Estimates, from a fitted model

ML-estimated bulk modulus K [GPa]
V₀.₆Nb₀.₄, 170
Nd₀.₀₈Sm₁.₉₂O₃, 143
HfMn₄Bi₁₂ (#204), 48.0
F₂, 4.01
MnNiP, 131
V₁₀Sn₃O₃₁, 37.1
As₂Se₃O₁₁, 37.5
Ag₂CS₃, 31.5
BaRbP, 24.1
SrCo₂O₄, 126
PrOs4Ge12, 145
La₂B₃, 94
Fe₂C₀.₀₅Si₀.₉₅O₄, 137
KTa₀.₉₆Nb₀.₀₄O₃, 184
LaGa₉Fe₂, 94
Fe₀.₀₈Zn₀.₉₂O, 143